ML estimates for known or invented materials (not calculations).

Task: estimate the ML-r2SCAN+rVV10 result for bcc Mo(110)/cubic PtSn2(111) (remark: this method failed a lab check).
Answer: interfacial work of separation 2.5 J m⁻²

Task: estimate the ML-r2SCAN+rVV10 result for trigonal Pr2O3(01-11)/tetragonal ZnF2(101) (remark: this method failed a lab check).
Answer: interfacial work of separation 1.4 J m⁻²

Q: What does ML-r2SCAN+rVV10 give for tetragonal FeF2(101)/GaSe(0001) [P63/mmc], fit 2 (remark: this method failed a lab check)?
A: The interfacial work of separation is 0.4 J m⁻².

Q: What does ML-r2SCAN+rVV10 give for P4/nmm ThOTe(001) on P-3m1 Ba5Nb4O15(0001) (remark: this method failed a lab check)?
A: The interfacial work of separation is 0.3 J m⁻².